Predictions of a model fitted to DFT for real and hypothetical materials

Zr10Ag6Pd15Au9 (P-1) by ML-DFT-r2SCAN → plasma frequency 2.84 eV
Sc6SO12 (R-3, rhombohedral) by ML-DD-RSH-CAM with spin-orbit coupling → estimated band gap 6.67 eV
amorphous Si21Ge7Se64S8 by ML-r2SCAN+rVV10 (remark: a learned potential made the glass) → Young's modulus 11.9 GPa
NiAl(110) on SiO2(111) (α-cristobalite structure) by ML-r2SCAN+rVV10 (remark: this method failed a lab check) → work of separation 0.66 J/m²
Pb4AlV3O12 (Cmmm, orthorhombic) by ML-PBEsol+U, on the structure from r2SCAN+U → electronic permittivity 6.95
KNaZn2P2 (P-3m1, trigonal) by ML-DFT-r2SCAN → hole mass 0.46 m_e
In10Sb2Te9As2 (Cm, monoclinic) by ML-r2SCAN and r2SCAN+rVV10 → static dielectric constant 13.7
(010) SnSiSe2 surface (Pmc21, orthorhombic) by ML-RPBE → adsorption energy of O by RPBE 0.84 eV